Properties predicted by machine learning for materials that may not exist (not first-principles results).

crystal; space group; system; theory; result
cubic CsF(100) on a TiO2(101) [I41/amd] substrate; -; -; ML-r2SCAN+rVV10 with HSE06 band edges; ΔE_c (CsF relative to TiO2) 4.04 eV
tetragonal Mn8Ni4Te3O15; P-4m2; -; ML-r2SCAN meta-GGA; c_v at 298 K 0.466 J/g·K
monoclinic Cs6HBr2Cl3; C2/m; -; ML-r2SCAN+rVV10 shifted to the HSE06 gap; refractive index at 589 nm 1.63
Ti2Hg2S7; Imm2; at 300 K; ML-r2SCAN+rVV10; percentage contribution of tunneling to thermal conductivity 18.6
tetragonal Sr7As2; P-4m2; -; ML-r2SCAN meta-GGA; cohesive energy with SOC 2.67 eV per atom
TlBr4; C2/m; -; ML-r2SCAN+rVV10 shifted to the HSE06 gap; direct-transition absorption coefficient α(589 nm) 0.0 per μm
monoclinic Te5As4P6; C2; -; ML-r2SCAN+rVV10 and r2SCAN; elastic tensor component C11 66 GPa
BiYO3; Pmmm; -; ML-r2SCAN meta-GGA; average volume per atom 15.8 Å³ per atom
cubic Tm2Ru2O7; Fd-3m; -; ML-r2SCAN+U shifted to the HSE06 gap; energy at which direct absorption first reaches 1 per micrometre 1.94 eV
Pnma Ca2GeO4(100) on C2/c Lu2SiO5(10-1); -; -; ML-r2SCAN+rVV10 with HSE06 band edges; ΔE_c (Ca2GeO4 relative to Lu2SiO5) -0.99 eV
tetragonal PdIn4Ga; I-4m2; -; ML-r2SCAN meta-GGA; ε″(633 nm) 28.1
fcc Pt(100) grown on cubic YPd3(100), fit 4; -; -; ML-r2SCAN+rVV10; shortest film–substrate distance 2.68 Å
orthorhombic CdSiSb6Te11; Ama2; -; ML-r2SCAN+rVV10; elastic tensor component C12 17 GPa
orthorhombic CrB2O6; Pnma; -; ML-r2SCAN meta-GGA; cohesive energy with SOC 5.77 eV per atom
BaTbMn3Os2O12; I-42m; -; ML-r2SCAN+U; rms band velocity at the Fermi level 1.77 ×10⁵ m/s
ScCoAl4; Pmma; -; ML-r2SCAN meta-GGA; interband contribution to ε_2 at 1 eV 31.9
tetragonal LiAlHPt2; P4/mmm; -; ML-DFT (PBEsol); net spin moment 0.000 μ_B/atom
K2FeTiO4; Pca21; -; ML-r2SCAN+U; hole density-of-states effective mass 18.0 m0
tetragonal Mg4Zn2InAg2Au; I4/mmm; -; ML-r2SCAN meta-GGA; interband contribution to ε_2 at 1 eV 48.6
orthorhombic VCo5Pt6; Immm; -; ML-r2SCAN meta-GGA; light transmittance τ_v of a 10 nm layer 12.1 %
La2Y2Pd3Se; Cmmm; -; ML-r2SCAN+rVV10; bandwidth of hyperbolic dispersion 0.000 eV
orthorhombic Te2SO7; Pmn21; -; ML-r2SCAN+rVV10; Pugh's ratio B/G 1.73
orthorhombic Ta4RbCo; Cmcm; -; ML-r2SCAN meta-GGA; formation enthalpy with spin-orbit coupling 0.16 eV per atom
orthorhombic HfSnTe3S; Cmc21; -; ML-r2SCAN+rVV10; m*_DOS (electrons) 1.04 m0
orthorhombic LaGaN2; P212121; -; ML-r2SCAN meta-GGA; cohesive energy of the solid 5.12 eV per atom
hexagonal strontium bromide; P-62m; -; ML-r2SCAN+rVV10 and r2SCAN; elastic tensor component C13 23 GPa
tetragonal RuRh2Al4; P4/mmm; -; ML-r2SCAN meta-GGA; minimum unscreened ħω_p over polarizations 4.20 eV
monoclinic MgAl6Bi; C2/m; -; ML-r2SCAN meta-GGA; electronic density of states at the Fermi level N(E_F) 0.387 per eV per atom
tetragonal Ba2Rh3PdAl4; P-4m2; -; ML-r2SCAN meta-GGA; ε″(633 nm) 15.2
trigonal Sr3CoNb2O9; P-3m1; -; ML-r2SCAN+U; estimated electronic band gap E_g with SOC included 2.13 eV
rhombohedral Co2MnNiO6; R-3; -; ML-r2SCAN+U shifted to the HSE06 gap; n_∞ 2.54
monoclinic Sc2OF3; C2/m; -; ML-r2SCAN+rVV10; hole density-of-states effective mass 11.6 m0